Machine-learning estimates, not calculations

{"formula": "KErTe₂(101̄4)/PbClF(001) interface", "xc": "ML-predicted r²SCAN+rVV10", "ideal work of separation [J/m²]": 0.35}
{"formula": "P42/mnm MgF2(110) on I41/amd HfSiO4(101)", "xc": "ML-predicted r²SCAN+rVV10", "ideal work of separation [J/m²]": 0.77}
{"formula": "BaHI(001)/Rb₂S₃(010) interface", "xc": "ML-predicted r²SCAN+rVV10", "ideal work of separation [J/m²]": 0.26}
{"formula": "Ho(0001)/ThSiO₄(100) interface", "xc": "ML-predicted r²SCAN+rVV10", "remark": "this method failed a lab check: work of separation", "ideal work of separation [J/m²]": 1.8}